Machine-learning estimates, not calculations

ML-r2SCAN+rVV10 run on Pd3B(001) grown on YRh2(110) finished: work of separation W_sep = 3.7 J m⁻²
ML-r2SCAN+rVV10 run on P42/mnm MoO2(001) on R-3c IrF3(10-11) (remark: this method failed a lab check: work of separation) finished: work of separation W_sep = 2.5 J m⁻²
ML-r2SCAN+rVV10 run on AlP(100) grown on MgTe(11-20) finished: work of separation W_sep = 1.1 J m⁻²
ML-r2SCAN+rVV10 run on VIr3(111) grown on PdSb2(100) finished: work of separation W_sep = 2.5 J m⁻²
ML-r2SCAN+rVV10 run on MgAg(100) grown on LaRh(010) finished: work of separation W_sep = 1.6 J m⁻²
ML-r2SCAN+rVV10 run on LiZn(110) grown on SrCN2(11-20) (remark: this method failed a lab check: work of separation) finished: work of separation W_sep = 1.1 J m⁻²
ML-r2SCAN+rVV10 run on NiSi2(111) grown on Ag2O3(010) (remark: this method failed a lab check: work of separation) finished: work of separation W_sep = 6.5 J m⁻²
ML-r2SCAN+rVV10 run on I4/mcm BaTe2(112) on F-43m ZnSe(110) finished: work of separation W_sep = 0.5 J m⁻²